AlP/InGaP (12.5% In) heterojunction on GaAs(001)
functional: ML-HSE06 with spin–orbit coupling
remark: this method failed a lab check
band offset VBM(AlP) − VBM(In₀.₁₂₅Ga₀.₈₇₅P): -0.6 eV

In₀.₁₂₅Al₀.₃₁₂₅Ga₀.₅₆₂₅As/In₀.₆₂₅Al₀.₁₈₇₅Ga₀.₁₈₇₅As₀.₃₇₅Sb₀.₆₂₅ heterojunction on GaSb(001)
functional: ML-HSE06 with spin–orbit coupling
remark: this method failed a lab check
band offset VBM(In₀.₁₂₅Al₀.₃₁₂₅Ga₀.₅₆₂₅As) − VBM(In₀.₆₂₅Al₀.₁₈₇₅Ga₀.₁₈₇₅As₀.₃₇₅Sb₀.₆₂₅): -0.3 eV

In₀.₄₃₇₅Al₀.₀₆₂₅Ga₀.₅P/InGaP (50% In) heterojunction on InP(001)
functional: ML-HSE06 with spin–orbit coupling
remark: this method failed a lab check
band offset VBM(In₀.₄₃₇₅Al₀.₀₆₂₅Ga₀.₅P) − VBM(In₀.₅Ga₀.₅P): 0.0 eV

Al0.875Ga0.125P0.6875Sb0.3125/AlAs0.0625P0.9375 on Al0.25Ga0.75As(001)
functional: ML-HSE06 with spin–orbit coupling
remark: this method failed a lab check
band offset VBM(Al₀.₈₇₅Ga₀.₁₂₅P₀.₆₈₇₅Sb₀.₃₁₂₅) − VBM(AlAs₀.₀₆₂₅P₀.₉₃₇₅): 0.7 eV

In₀.₃₁₂₅Ga₀.₆₈₇₅As₀.₁₂₅Sb₀.₈₇₅/AlAsSb (81.25% Sb) heterojunction on GaSb(001)
functional: ML-HSE06 with spin–orbit coupling
remark: this method failed a lab check
band offset VBM(In₀.₃₁₂₅Ga₀.₆₈₇₅As₀.₁₂₅Sb₀.₈₇₅) − VBM(AlAs₀.₁₈₇₅Sb₀.₈₁₂₅): 0.5 eV

InAs0.25P0.75/In0.875Al0.125P on InP(001)
functional: ML-HSE06 with spin–orbit coupling
remark: this method failed a lab check
band offset VBM(InAs₀.₂₅P₀.₇₅) − VBM(In₀.₈₇₅Al₀.₁₂₅P): 0.2 eV

Al₀.₄₃₇₅Ga₀.₅₆₂₅As₀.₅P₀.₅/AlGaAs (68.75% Al) heterojunction on GaAs(001)
functional: ML-HSE06 with spin–orbit coupling
remark: this method failed a lab check
band offset VBM(Al₀.₄₃₇₅Ga₀.₅₆₂₅As₀.₅P₀.₅) − VBM(Al₀.₆₈₇₅Ga₀.₃₁₂₅As): 0.0 eV

GaAsP (12.5% P)/InAlP (81.25% In) heterojunction on InP(001)
functional: ML-HSE06 with spin–orbit coupling
remark: this method failed a lab check
band offset VBM(GaAs₀.₈₇₅P₀.₁₂₅) − VBM(In₀.₈₁₂₅Al₀.₁₈₇₅P): 0.6 eV

MgZnO (37.5% Mg)/GaN heterojunction on ZnO(101̄0)
functional: ML-HSE06 with spin–orbit coupling
remark: this method failed a lab check
band offset VBM(Mg₀.₃₇₅Zn₀.₆₂₅O) − VBM(GaN): -0.3 eV

In0.5625Al0.4375P/In0.6875Ga0.3125P on GaAs(001)
functional: ML-HSE06 with spin–orbit coupling
remark: this method failed a lab check
band offset VBM(In₀.₅₆₂₅Al₀.₄₃₇₅P) − VBM(In₀.₆₈₇₅Ga₀.₃₁₂₅P): -0.3 eV

GaAs/In₀.₅₆₂₅Al₀.₃₇₅Ga₀.₀₆₂₅P heterojunction on In₀.₃₁₂₅Ga₀.₆₈₇₅As(001)
functional: ML-HSE06 with spin–orbit coupling
remark: this method failed a lab check
band offset VBM(GaAs) − VBM(In₀.₅₆₂₅Al₀.₃₇₅Ga₀.₀₆₂₅P): 0.7 eV

SiGe (78.125% Ge)/AlAs₀.₆₈₇₅P₀.₀₆₂₅Sb₀.₂₅ heterojunction on Ge(110)
functional: ML-HSE06 with spin–orbit coupling
remark: this method failed a lab check
band offset VBM(Si₀.₂₁₈₇₅Ge₀.₇₈₁₂₅) − VBM(AlAs₀.₆₈₇₅P₀.₀₆₂₅Sb₀.₂₅): 0.6 eV